# Output of a DFT surrogate for possibly hypothetical materials

Ba2SrSO6 (space group C2/m, No. 12) was studied in ML-r2SCAN shifted to the HSE06 gap, where its η_max of an ideal 0.5 μm thick solar cell (direct transitions only) equals 0.0 %.
Within ML-r2SCAN+rVV10 and r2SCAN, Cs2WO3 (space group P321, No. 150) is found to have a k²_max (thickness-shear mode) of 0.6 %.
Zr2VTe4 (space group C2/m, No. 12) was studied in ML-r²SCAN, where its mean atomic volume equals 26.7 Å3/atom.
Rh2(SO4)3 (space group R-3, No. 148) was studied in ML-r²SCAN, where its electronic polarizability αe equals 25.3 Å³ per formula unit.